* Ta2AlC/Si (110), with Se segregation: ML-DFT (r2SCAN) interfacial energy 0.45 J m⁻²
* ZnTi2CaRb4O8 (I-4): ML-DFT (r2SCAN) shear modulus G 19.2 GPa
* CuTi2O2N2H10Cl2 (P-1): ML-r²SCAN+rVV10 (remark: without LO-TO splitting) highest Γ-point phonon frequency 3551 cm⁻¹
* Ti6Sb2P (P-62m), (11-20) surface: ML-r²SCAN+rVV10 surface formation energy 1.82 J m⁻²
* amorphous SiO2–HfO2 dielectric stack incorporating a layer of Ga–Lu–O with cation fractions of 75% Ga and 25% Lu: ML-DFT (r2SCAN) (remark: a learned potential made the glass; this method failed a lab check; the HfO2 is largely crystalline) gate threshold voltage shift 0.026 V
* SiC (100) [F-43m] on top of MgO (100): ML-r²SCAN+rVV10 (remark: this method failed a lab check) work of separation (WoS) 1.50 J m⁻²
* Fm-3m PbF2(110) on R-3c NdAlO3(11-20): ML-r²SCAN+rVV10 with HSE06 band edges (remark: 4f levels left out) valence-band offset (PbF2 minus NdAlO3) -0.87 eV
* Hg0.0625Zn0.125Cd0.8125S0.5Se0.1875Te0.3125/AlAs0.25Sb0.75 heterojunction grown on ZnTe(001): ML-HSE06+SOC (remark: this method failed a lab check) valence-band offset (Hg0.0625Zn0.125Cd0.8125S0.5Se0.1875Te0.3125 minus AlAs0.25Sb0.75) -0.77 eV
* Cu host with Sc solute at T = 750 K: ML-DFT (r2SCAN) grain boundary segregation free energy -0.79 eV
* Ac7Ge14Sb2Rh14Au3 (C2/c): ML-DFT (PBEsol) formation energy per atom -0.78 eV per atom
* Ta3Tc on amorphous ZrO2: ML-DFT (r2SCAN) (remark: a learned potential made the glass; this method failed a lab check) effective work function (EWF) 3.96 eV
* Ca2SiO4 (Fd-3m): ML-HSE06 with spin-orbit coupling where it matters, over all directions m_e* 0.47 m_e
* NbCa2N3 (Amm2): ML-DD-r²SCANH with spin-orbit coupling estimated energy band gap 3.09 eV
* CaHfRu3S3O16 (R3c): ML-DFT (r2SCAN) m_e* 5.8 m_e
* Na(ZrH4PtS2)Cl·H2Pt (C2), (100) slab, from the bulk band edges: ML-r²SCAN+rVV10 VBM depth below vacuum 5.28 eV
* Ge5WO13 (P-1): ML-DFT (r2SCAN) shear modulus G 130 GPa
* BeSiP2 (I-42d), Sc on Be's site: ML-r²SCAN with HSE06 band edges (remark: further charges may be stable) (+/0) level relative to the valence band maximum 1.62 eV
* NaNbO3/Y0.5Bi0.5Al0.25Lu0.75O3 heterojunction grown on BaSnO3(001): an ML model of a dielectric-dependent hybrid+SOC (remark: this method failed a lab check) conduction-band offset (Y0.5Bi0.5Al0.25Lu0.75O3 minus NaNbO3) 1.84 eV
* TeO5P (Pna21): ML-HSE06, on the structure from r²SCAN+U electronic contribution to the dielectric constant 3.60
* K8Cs3SbTe4 (I4/m), substitutional O impurity at the Sb site, defect formation energy minimized over growth conditions: ML-r²SCAN+rVV10 with HSE06 band edges (remark: further charges may be stable) defect formation energy at mid-gap 1.20 eV
* β-Al1.25Ga0.75O3/β-Ga2O3 heterojunction grown on β-Al0.25Ga1.75O3(−201): an ML model of a dielectric-dependent hybrid+SOC (remark: this method failed a lab check) conduction-band offset (β-Ga2O3 minus β-Al1.25Ga0.75O3) -1.06 eV
* LaLuO3/PbGeO3 heterojunction grown on PrScO3(001): an ML model of a dielectric-dependent hybrid+SOC (remark: this method failed a lab check) conduction-band offset (PbGeO3 minus LaLuO3) -4.04 eV
* In0.4375Al0.5625As/In0.375Al0.625As0.9375Sb0.0625 heterojunction grown on Pd(110): ML-HSE06+SOC (remark: this method failed a lab check) conduction-band offset (In0.375Al0.625As0.9375Sb0.0625 minus In0.4375Al0.5625As) 0.04 eV
* β-In0.5Ga1.5O3/β-AlIn0.5Ga0.5O3 on β-Al1.25In0.25Ga0.5O3(010): an ML model of a dielectric-dependent hybrid+SOC (remark: this method failed a lab check) valence-band offset (β-In0.5Ga1.5O3 minus β-AlIn0.5Ga0.5O3) 0.10 eV